cubic B(210) surface (P4_132, No. 213)
functional: ML-r2SCAN meta-GGA
E_surf: 2.57 J m⁻²

Ba6TiTcNi3MoIr3 (Pmmn), (021) surface
functional: ML-r2SCAN meta-GGA
E_surf: 0.45 J m⁻²